Estimated by a model fitted to DFT

Crystal; Case; Method; Result
m-ZrO2; Al_Zr-Na_Zr pair; ML-predicted HSE06; energy released by the reaction Al_Zr(0) + Na_Zr(-1) → Al_Zr–Na_Zr(-1) 1.3 eV
3C-SiC; As atom occupying a Si site next to interstitial Ni; estimated HSE06; energy released by the reaction As_Si(+1) + Ni_i(+1) → As_Si–Ni_i(+2) -0.56 eV
wurtzite GaN; S substituting for N paired with substitutional Se on the N sublattice; ML-predicted HSE06; binding energy (positive if they attract) (S_N(+1) + Se_N(+1) → S_N–Se_N(+2)) -0.46 eV
wurtzite AlN; substitutional La on the Al sublattice next to Y substituting for Al; estimated HSE06; binding energy of the pair in charge state +1 0.04 eV